According to ML-DFT-r2SCAN, Na2TiIn2Ni2O9 [C2/c] (remark: without LO-TO splitting) has an ω$_{max}$(Γ) of 692 cm-1.